Machine-learning estimates, not calculations

silicon (Si), V_Si-mediated Cd_Si diffusion, +1 charge state by ML-estimated r²SCAN => migration barrier 1.54 eV